Task: estimate the ML-r²SCAN with HSE06's shift result for melt-quenched amorphous Ge₀.₁₅Se₀.₇₇S₀.₀₈ (remark: a learned potential made the glass; this method failed a lab check).
Answer: estimated Tauc gap 1.70 eV

Task: estimate the ML-r²SCAN with HSE06's shift result for melt-quenched amorphous Te₀.₆₁Zr₀.₃₉O₂ (remark: a learned potential made the glass; this method failed a lab check).
Answer: estimated Tauc gap 3.79 eV

Task: estimate the ML-r²SCAN with HSE06's shift result for glassy Ta-Nb-Al-O (cation ratio Ta:Nb:Al = 67:25:8) (remark: a learned potential made the glass; this method failed a lab check).
Answer: estimated Tauc gap 4.44 eV

Task: estimate the ML-r²SCAN with HSE06's shift result for melt-quenched amorphous ZrOxNy (O:N = 27:73) (remark: a learned potential made the glass; this method failed a lab check).
Answer: estimated Tauc gap 2.70 eV

Task: estimate the ML-r²SCAN with HSE06's shift result for amorphous Hf46Al37La17 oxide (remark: a learned potential made the glass; this method failed a lab check).
Answer: estimated Tauc gap 5.73 eV

Q: What does ML-r²SCAN with HSE06's shift give for melt-quenched amorphous SiMgOxNy (Si:Mg = 75:25, O:N = 83:17) (remark: a learned potential made the glass; this method failed a lab check)?
A: The estimated Tauc gap is 5.78 eV.

Task: estimate the ML-r²SCAN with HSE06's shift result for melt-quenched amorphous Sn₀.₅₁In₀.₀₉Se₀.₁S₀.₃ (remark: a learned potential made the glass; this method failed a lab check).
Answer: estimated Tauc gap 0.39 eV

Q: What does ML-r²SCAN with HSE06's shift give for amorphous B62La38 oxynitride with 8% N (remark: a learned potential made the glass; this method failed a lab check)?
A: The estimated Tauc gap is 5.46 eV.

Task: estimate the ML-r²SCAN with HSE06's shift result for melt-quenched amorphous Zr₀.₄Hf₀.₃₁Si₀.₂₄Ti₀.₀₅O₂ (remark: a learned potential made the glass; this method failed a lab check).
Answer: estimated Tauc gap 4.83 eV

Task: estimate the ML-r²SCAN with HSE06's shift result for melt-quenched amorphous TiYOxNy (Ti:Y = 69:31, O:N = 70:30) (remark: a learned potential made the glass; this method failed a lab check).
Answer: estimated Tauc gap 3.32 eV

Q: What does ML-r²SCAN with HSE06's shift give for melt-quenched amorphous Zr₀.₄₅La₀.₄Hf₀.₁₅O₁.₈ (remark: a learned potential made the glass; this method failed a lab check)?
A: The estimated Tauc gap is 5.24 eV.

Task: estimate the ML-r²SCAN with HSE06's shift result for amorphous Ge36Te44Se20 (remark: a learned potential made the glass; this method failed a lab check).
Answer: estimated Tauc gap 0.64 eV

Q: What does ML-r²SCAN with HSE06's shift give for amorphous Sb52Ta24Se24 (remark: a learned potential made the glass; this method failed a lab check)?
A: The estimated Tauc gap is 1.04 eV.

Q: What does ML-r²SCAN with HSE06's shift give for amorphous Nb40Li32N28 oxide (remark: a learned potential made the glass; this method failed a lab check)?
A: The estimated Tauc gap is 4.13 eV.

Task: estimate the ML-r²SCAN with HSE06's shift result for melt-quenched amorphous LaTaHfOxNy (La:Ta:Hf = 36:36:28, O:N = 63:37) (remark: a learned potential made the glass; this method failed a lab check).
Answer: estimated Tauc gap 3.48 eV

Q: What does ML-r²SCAN with HSE06's shift give for glassy Mg-Bi-Sn-Zr-O (cation ratio Mg:Bi:Sn:Zr = 38:29:20:13) (remark: a learned potential made the glass; this method failed a lab check)?
A: The estimated Tauc gap is 3.60 eV.

Q: What does ML-r²SCAN with HSE06's shift give for melt-quenched amorphous HfInOxNy (Hf:In = 59:41, O:N = 67:33) (remark: a learned potential made the glass; this method failed a lab check)?
A: The estimated Tauc gap is 2.90 eV.

Q: What does ML-r²SCAN with HSE06's shift give for melt-quenched amorphous SiZrYOxNy (Si:Zr:Y = 65:19:16, O:N = 68:32) (remark: a learned potential made the glass; this method failed a lab check)?
A: The estimated Tauc gap is 4.09 eV.

Q: What does ML-r²SCAN with HSE06's shift give for melt-quenched amorphous Ta₀.₃₆Mg₀.₃₄Al₀.₃O₁.₆₉ (remark: a learned potential made the glass; this method failed a lab check)?
A: The estimated Tauc gap is 5.08 eV.

Q: What does ML-r²SCAN with HSE06's shift give for melt-quenched amorphous Zr₀.₉₂Ti₀.₀₈O₂ (remark: a learned potential made the glass; this method failed a lab check)?
A: The estimated Tauc gap is 4.63 eV.

Q: What does ML-r²SCAN with HSE06's shift give for melt-quenched amorphous LaSiOxNy (La:Si = 82:18, O:N = 75:25) (remark: a learned potential made the glass; this method failed a lab check)?
A: The estimated Tauc gap is 3.40 eV.

Task: estimate the ML-r²SCAN with HSE06's shift result for melt-quenched amorphous Al₀.₄₁Mg₀.₃₁Si₀.₂₈O₁.₄₈₅ (remark: a learned potential made the glass; this method failed a lab check).
Answer: estimated Tauc gap 5.63 eV

Q: What does ML-r²SCAN with HSE06's shift give for melt-quenched amorphous Si₀.₄₃Hf₀.₃₁B₀.₂₆O₁.₈₇ (remark: a learned potential made the glass; this method failed a lab check)?
A: The estimated Tauc gap is 6.22 eV.

Task: estimate the ML-r²SCAN with HSE06's shift result for melt-quenched amorphous ZrLuYBOxNy (Zr:Lu:Y:B = 67:16:10:7, O:N = 68:32) (remark: a learned potential made the glass; this method failed a lab check).
Answer: estimated Tauc gap 3.44 eV